Approximate values: calculated results with some random noise added.

At the approximate HSE06 level, the interfacial segregation energy (Ge bulk reference) for Li in an interfacial interstitial site of the GaAs/Ge(001) heterostructure (1.55×10¹⁴ atoms/cm²) is about -0.11 eV.
For reference, the approximate r²SCAN interfacial segregation energy relative to bulk In0.5Al0.5As for P in place of As at the interface of In0.5Al0.5As on In0.5Ga0.5As(001) (1.44×10¹⁴ per cm²) is 0.1 eV.
The table lists the approximate HSE06 interfacial segregation energy (Ge bulk reference) for Br in an interfacial interstitial site of the Si0.5Ge0.5/Ge(001) heterostructure (1.55×10¹⁴ atoms/cm²) (remark: the alloy is an ordered stand-in) as about -0.08 eV.
The table lists the approximate HSE06 interfacial segregation energy relative to bulk GaN for substitutional C on the N site at the Al0.25Ga0.75N/GaN(0001) interface (2.85×10¹⁴ atoms/cm²) as 0.02 eV.
For Mg substituting for Ge or Si at the Ge/Si(111) heterointerface (1.95×10¹⁴ atoms/cm²), the interfacial segregation energy (Si bulk reference) expected from approximate HSE06 is -0.86 eV.
If approximate r²SCAN is used for substitutional Sb on the As site at the Al0.5Ga0.5As/GaAs(001) interface (0.78×10¹⁴ atoms/cm²), the resulting interfacial segregation energy relative to bulk GaAs is about 0.00 eV.
The approximate r²SCAN value of the interfacial segregation energy relative to bulk Al0.25Ga0.75As for B in place of Al or Ga at the interface of Al0.25Ga0.75As on GaAs(001) (1.56×10¹⁴ per cm²) is about 0.05 eV.
Property: interfacial segregation energy (Ge bulk reference); system: N in place of Ge or Si at the interface of Si0.5Ge0.5 on Ge(001) (1.55×10¹⁴ per cm²) (remark: another sort of site lies lower; the alloy is an ordered stand-in); approximate r²SCAN value: -0.50 eV.
For a system consisting of Cl in an interfacial interstitial site of the GaP/Si(001) heterostructure (1.69×10¹⁴ atoms/cm²), the approximate r²SCAN interfacial segregation energy (Si bulk reference) is about 0.00 eV.
For Bi substituting for As or P at the In0.5Ga0.5As/InP(001) interface (0.72×10¹⁴ atoms/cm²), the interfacial segregation energy relative to bulk InP expected from approximate r²SCAN is -0.12 eV.
Within approximate r²SCAN, the interfacial segregation energy relative to bulk Si0.25Ge0.75 for the Ge/Si0.25Ge0.75(001) heterojunction with Br incorporated interstitially at the interface (1.59×10¹⁴ atoms/cm²) (remark: the alloy is an ordered stand-in) comes to about -0.19 eV.
